Approximate values: calculated results with some random noise added.

Note on the junction between LaAlₓY₁₋ₓO₃ (x = 0.75) and SrSnO₃, (001) orientation, at the in-plane lattice constant of LaGa₀.₅In₀.₅O₃: valence band offset of LaAl₀.₇₅Y₀.₂₅O₃ with respect to SrSnO₃ with approximate dielectric-dependent hybrid+SOC is about 0.48 eV.
Applied to the junction between CdₓMg₁₋ₓTe (x = 0.5625) and Hg₀.₅Cd₀.₅Se₀.₁₈₇₅Te₀.₈₁₂₅, (001) orientation, at the in-plane lattice constant of CdTe, approximate HSE06+SOC gives the valence band offset of Cd₀.₅₆₂₅Mg₀.₄₃₇₅Te with respect to Hg₀.₅Cd₀.₅Se₀.₁₈₇₅Te₀.₈₁₂₅ as about -0.67 eV.
Going by approximate HSE06+SOC, the valence band offset of GaAs with respect to Al₀.₈₇₅Ga₀.₁₂₅As₀.₈₇₅P₀.₁₂₅ for the junction between GaAs and Al₀.₈₇₅Ga₀.₁₂₅As₀.₈₇₅P₀.₁₂₅, (110) orientation, at the in-plane lattice constant of GaAs should be 0.55 eV.
Property: valence band offset of LaInO₃ with respect to SrZrO₃; system: the junction between LaInO₃ and SrZrO₃, (001) orientation, at the in-plane lattice constant of PrScO₃; approximate dielectric-dependent hybrid+SOC value: about 0.8 eV.
Within the approximate dielectric-dependent hybrid+SOC approximation, the valence band offset of SrSn₀.₂₅Ti₀.₇₅O₃ with respect to La₀.₅Bi₀.₅ScO₃ for the junction between SrSnₓTi₁₋ₓO₃ (x = 0.25) and LaₓBi₁₋ₓScO₃ (x = 0.5), (001) orientation, at the in-plane lattice constant of La₀.₅Bi₀.₅ScO₃ takes the value -0.59 eV.
With exchange and correlation described by approximate dielectric-dependent hybrid+SOC, the valence band offset of AgTaO₃ with respect to AgNbO₃ for the junction between AgTaO₃ and AgNbO₃, (001) orientation, at the in-plane lattice constant of AgNbO₃ is about 0.0 eV.
